Estimated by a model fitted to DFT

When Li on Mo's site next to interstitial H in 2H-MoS2 (space group P63/mmc) is calculated with ML-DFT-HSE06, the binding energy for (Li_Mo–Hᵢ)[-1] from Li_Mo[-2] + Hᵢ[+1] (energy released on pairing) is 1.78 eV.
When a F-for-P substitution next to Be at an interstitial site in zinc-blende indium phosphide is calculated with ML-predicted DFT-HSE06, the binding energy for neutral defects (energy released on pairing) is 1.38 eV.
When S on N's site next to Zn on Si's site in β-Si3N4 (space group P63/m) is calculated with ML-estimated DFT-HSE06, the binding energy for neutral defects (energy released on pairing) is 5.51 eV.
When a Te-for-O substitution next to a Zn-for-Sc substitution in cubic scandium oxide is calculated with ML-predicted DFT-HSE06, the binding energy for (Te_O–Zn_Sc)[-3] from Te_O[-2] + Zn_Sc[-1] (energy released on pairing) is 1.26 eV.
We ran ML-estimated DFT-HSE06 on a Ga-for-O substitution next to a Ta-for-Cu substitution in cuprite (cuprous oxide) and found that its binding energy for neutral defects (energy released on pairing) is 3 eV.
When a Be-for-Al substitution next to a Cl-for-As substitution in zinc-blende aluminum arsenide (space group F4̄3m) is calculated with estimated DFT-HSE06, the binding energy for EF at the CBM (energy released on pairing) is 0.54 eV.
When a Ge-for-Ga substitution next to a Hf-for-Ga substitution in wurtzite gallium nitride is calculated with ML-predicted DFT-HSE06, the binding energy for (Ge_Ga–Hf_Ga)[0] from Ge_Ga[+1] + Hf_Ga[+1] + 2 e⁻ (energy released on pairing) is -0.43 eV.
We ran surrogate DFT-HSE06 on an Al-for-Hf substitution next to an In-for-Hf substitution in ordered Hf₀.₅Zr₀.₅O₂ (space group Pc) (an ordered alloy) and found that its binding energy for neutral defects (energy released on pairing) is 1.3 eV.